Surrogate-model predictions for materials that may not exist (not simulated directly):

B-type pentoxide-type Nb₂O₅(110) covered by Nb(110) was studied in ML-r2SCAN+rVV10 with HSE06 band edges, where its n-SBH equals 0.26 eV.
amorphous HfO₂-doped La₂O₃ (21.4 mol% HfO₂) was studied in ML-r2SCAN+rVV10 (remark: a learned potential made the glass), where its E-modulus equals 83 GPa.
Within ML-r2SCAN+rVV10, amorphous WO₃-B₂O₃-Al₂O₃-P₂O₅ (24.1 mol% B₂O₃, 16.1 mol% Al₂O₃ and 5.8 mol% P₂O₅, balance WO₃) (remark: a learned potential made the glass) is found to have a formation energy relative to the pure elements of -2.47 eV atom⁻¹.
Co₃Se₄O₁₀Cl₂ (C2/m, #12) was studied in ML-r2SCAN+U, where its estimated E_gap equals 3.22 eV.
amorphous In66Sn29Al5 oxide was studied in ML-r2SCAN+rVV10 (remark: a learned potential made the glass), where its mass per unit volume equals 6.66 g/cm3.
an Ag₃Sn/GaN(0001̄) Schottky contact was studied in ML-r2SCAN meta-GGA, where its interfacial energy γ equals 1.32 J m⁻².
Within ML-r2SCAN+rVV10, the (110) surface of CsKPdTe₂ (Imm2, #44) is found to have a surface energy γ of 0.37 J m⁻².
Within ML-r2SCAN+rVV10 with HSE06 band edges, a Zn(0001) contact to 1L-ZrNCl (remark: this method failed a lab check) is found to have an n-SBH of 0.20 eV.
TlCoSbF₆ (P1̄, #2) was studied in ML-r2SCAN+U (remark: without LO-TO splitting), where its top zone-centre optical mode equals 506 cm⁻¹.
TiZr3Mg4 (P4/mmm) was studied in ML-r2SCAN meta-GGA, where its estimated E_gap equals 0.00 eV.
Within ML-r2SCAN+rVV10, amorphous Si67W23Ba10 oxynitride with 77% N (remark: a learned potential made the glass) is found to have a formation energy relative to the pure elements of -1.40 eV atom⁻¹.
Within ML-r2SCAN meta-GGA, Y₉Mg₂Nb₂Ge₂O₂₄ (P1̄, #2) is found to have an electronic part of the relative permittivity at the r²SCAN level of 4.38.
Within ML-r2SCAN meta-GGA, the (110) surface of FePt₆Ga (P4/mmm, #123) is found to have a vacuum work function of 4.92 eV.
Al(111) on ZnO(10−10) (wurtzite structure) was studied in ML-r2SCAN+rVV10 with HSE06 band edges, where its n-SBH equals -0.37 eV.
Zn₂Rh₃PdIn₄ (P4̄m2, #115) was studied in ML-r2SCAN+rVV10, where its unscreened plasma frequency equals 5.11 eV.
Within ML-r2SCAN+rVV10, Y₅BiTe₅ (C2/m, #12) is found to have an unscreened plasma frequency of 3.35 eV.